ML estimates for materials that may not exist (not first-principles results)

According to ML-r²SCAN, CsBaVO4 in Pnma has a hole effective mass mh* of 5.3 m₀.

At the ML-r²SCAN+rVV10 level, RbAgSrPo₂ in I4̄m2, no. 119 shows a hole effective mass mh* of 0.65 m₀.

According to ML-r²SCAN+rVV10, DyAl₂PBr₆ in Ccce, no. 68 has a hole effective mass mh* of 2.64 m₀.

At the ML-r²SCAN+rVV10 level, YSbCl₆ in C2, no. 5 shows a hole effective mass mh* of 2.19 m₀.

According to ML-r²SCAN+U+rVV10, NaNiAl₃Br₁₂ in I4₁/amd, no. 141 has a hole effective mass mh* of 7.4 m₀.

According to ML-r²SCAN, CaZrTeO₆ in P312, no. 149 has a hole effective mass mh* of 6.1 m₀.

At the ML-r²SCAN+rVV10 level, Sn₅GeH₁₉C₁₀ClO₂ in P1̄, no. 2 shows a hole effective mass mh* of 4.0 m₀.

At the ML-r²SCAN+rVV10 level, Rb₃Ba₂PaSe₆ in C2/m, no. 12 shows a hole effective mass mh* of 3.06 m₀.